ML estimates (not calculations):

formula; space group; system; theory; result
CsSn6Sb3As8; Pnma; -; ML-r2SCAN+rVV10; lattice contribution to the thermal conductivity at 300 K (directional average, single isotope per element, r2SCAN + BTE) 1.14 W/mK
KAl₂GeSb; Pnma; -; ML-r2SCAN+rVV10; lattice contribution to the thermal conductivity at 300 K (directional average, single isotope per element, r2SCAN + BTE) 4.2 W/mK
ScGa₂AgS₄; Cmcm; at a temperature of 300 K; ML-r²SCAN; lattice thermal conductivity without isotope scattering 1.72 W/mK
PbCdSi₂O₆; C2/c; temperature: 300; ML-r²SCAN; lattice contribution to the thermal conductivity at 300 K (directional average, single isotope per element, r2SCAN + BTE) 2.38 W/mK
Sm₄Gd₂Se₃O₆; Pmm2; at a temperature of 300 K; ML-r²SCAN; lattice thermal conductivity without isotope scattering 5.6 W/mK
Ba₂₄Al₉P₁₃N₁₆; Pca2₁; at a temperature of 300 K; ML-r²SCAN; lattice thermal conductivity without isotope scattering 1.15 W/mK
CeTiF₆; Immm; at a temperature of 300 K; ML-r2SCAN+U; lattice thermal conductivity without isotope scattering 2.10 W/mK
ordered NaSn₀.₁₂₅Ge₀.₈₇₅AsO₅; C2/c; -; ML-r2SCAN+rVV10; lattice contribution to the thermal conductivity at 300 K (directional average, single isotope per element, r2SCAN + BTE) 2.16 W/mK
Ba3In2N4; Pnna; -; ML-r²SCAN; lattice contribution to the thermal conductivity at 300 K (directional average, single isotope per element, r2SCAN + BTE) 1.34 W/mK
Ca₃MnO₄; C2/m; at a temperature of 300 K; ML-r2SCAN+U; lattice thermal conductivity without isotope scattering 5.2 W/mK
Ba₄Ca₂Sn₉O₂₄; C2/m; temperature: 300; ML-r²SCAN; lattice contribution to the thermal conductivity at 300 K (directional average, single isotope per element, r2SCAN + BTE) 5.2 W/mK
CaY₄Si₃O₁₃; P321; at a temperature of 300 K; ML-r²SCAN; lattice thermal conductivity without isotope scattering 1.43 W/mK